* V2SiS6 (P3m1, no. 156): ML-r²SCAN+rVV10 bulk resistivity × electron mean free path 271 ×10⁻¹⁶ Ω m²
* Cu4Au2Sn (P-1, no. 2): ML-r2SCAN bulk resistivity × electron mean free path 12 ×10⁻¹⁶ Ω m²